These calculated values have been blurred a little, so none is exact

We ran approximate hybrid DFT (HSE06) on Hf-site W complexed with a H interstitial defect in monoclinic HfO$_{2}$ (space group P2$_{1}$/c, #14) and found that its binding energy (isolated defects minus complex) for neutral defects is 1.97 eV.